SnIn$_{5}$Se$_{5}$ (C2/m, No. 12)
functional: ML-r²SCAN+rVV10
ε$_{2}$^inter(1.5 eV): 9.4